Surrogate-model predictions

Compound & Space group & Case & Method & Remark & (0/−) CTL below the CBM [eV] \\
\hline
ZrHfO₄ & Pc, no. 7 & defect pair of substitutional Sc on the Hf site and substitutional W on the Hf site (Sc(Hf)–W(Hf)), atomically ordered alloy & surrogate HSE06 & shallow levels aren't counted & 1.92 \\